Estimates, from a fitted model

Columns: ML-estimated band-gap energy [eV]; ML-estimated highest optical phonon frequency [THz]
Li2Zn3Se4O12 = 4.97 25.7
Li8AuS2BrN4O2 = 2.85 37.0
LiTa3(HoO3)4 = 2.73 22.7
Cd0.96Mg0.04Si2 = 1.05 12.9
Cd12Ge17(Ga4O29)2 = 3.99 26.1
PbSe0.97S0.03 = 0.23 1.41
Sc2W4O11 = 0.76 24.1
Cs0.9Rb0.1IF2O2 = 4.53 22.8
In3O3Br = 1.99 18.5
Sr3Ti1.96Sn0.04O7 = 3.36 21.7
GeTe0.95Se0.05 = 0.66 4.64
lutetium scandate = 5.90 20.0
Li2In2SnSe6 = 2.06 10.3
La4Ge3Te6O6 = 1.16 18.8
Al3Fe = 0.28 12.9
Ba2Ti4O9F2 = 3.20 26.4